crystal & theory & remark & density [g/cm³] \\
\hline
amorphous Hf₁₆In₁₃.₉Si₅.₇O₆₄.₃ & ML-r2SCAN+rVV10 & a learned potential made the glass & 7.3 \\
amorphous Ba₂₃.₄K₁₈.₂Bi₁₀.₄O₄₈.₁ & ML-r2SCAN+rVV10 & a learned potential made the glass & 5.5 \\
amorphous Si₂₈.₃Sr₇.₅O₆₄.₂ & ML-r2SCAN+rVV10 & a learned potential made the glass & 2.8 \\
amorphous Y–Zr–Al–Si–O–N (27.9 at.% Y, 5.7 at.% Zr, 6.1 at.% Al, 1.2 at.% Si, 47.2 at.% O and 11.8 at.% N) & ML-r2SCAN+rVV10 & a learned potential made the glass & 4.9 \\
amorphous B65Al18Mg17 oxide & ML-r2SCAN+rVV10 & a learned potential made the glass & 2.3 \\
amorphous Sn₁₈.₉In₁₁P₄.₅O₆₅.₆ & ML-r2SCAN+rVV10 & a learned potential made the glass & 6.1 \\
amorphous GeSbTeSe (atomic ratio Ge:Sb:Te:Se = 7:16:15:62) & ML-r2SCAN+rVV10 & a learned potential made the glass & 4.9 \\
amorphous In45Zn27W15Ge13 oxide & ML-r2SCAN+rVV10 & a learned potential made the glass & 6.4 \\
amorphous Si₁₂.₈Sn₁₁.₇In₈.₅Zn₂.₅O₆₄.₄ & ML-r2SCAN+rVV10 & a learned potential made the glass & 5.0 \\
amorphous Hf39Zr30Ba16Si15 oxide & ML-r2SCAN+rVV10 & a learned potential made the glass & 6.4 \\
amorphous GeSbS (atomic ratio Ge:Sb:S = 10:36:54) & ML-r2SCAN+rVV10 & a learned potential made the glass & 4.0 \\
amorphous FeCoBi (atomic ratio Fe:Co:Bi = 63:25:12) & ML-r²SCAN & a learned potential made the glass & 8.6 \\
amorphous Ti₂₉.₄Al₄.₈O₆₅.₉ & ML-r2SCAN+rVV10 & a learned potential made the glass & 3.8 \\
amorphous Sn20Ga6Sb65Te9 & ML-r2SCAN+rVV10 & a learned potential made the glass & 6.2 \\
amorphous Si81Ca19 oxide & ML-r2SCAN+rVV10 & a learned potential made the glass & 2.4 \\
amorphous Sr₁₃.₁Si₁₃.₁Al₉.₈Pb₄.₉O₅₉ & ML-r2SCAN+rVV10 & a learned potential made the glass & 4.1 \\
amorphous Si57Ba43 oxynitride with 47% N & ML-r2SCAN+rVV10 & a learned potential made the glass & 4.3 \\
amorphous AlSiBP (atomic ratio Al:Si:B:P = 76:8:13:3) & ML-r²SCAN & a learned potential made the glass & 3.4 \\
amorphous Zn₁₄.₁Ge₁₃W₅.₈Si₃.₂O₆₃.₉ & ML-r2SCAN+rVV10 & a learned potential made the glass & 4.9 \\
amorphous B60Ca40 oxide & ML-r2SCAN+rVV10 & a learned potential made the glass & 2.6 \\
amorphous Al–La–Zr–Hf–O–N (25.5 at.% Al, 11.2 at.% La, 3.9 at.% Zr, 2.6 at.% Hf, 34.7 at.% O and 22.2 at.% N) & ML-r2SCAN+rVV10 & a learned potential made the glass & 4.9 \\
amorphous Si67Ca19La14 oxynitride with 66% N & ML-r2SCAN+rVV10 & a learned potential made the glass & 3.6 \\
amorphous Sb28Ge10Se62 & ML-r2SCAN+rVV10 & a learned potential made the glass & 4.9 \\
amorphous Hf₂₃Y₇.₁B₅.₃O₆₄.₆ & ML-r2SCAN+rVV10 & a learned potential made the glass & 7.8 \\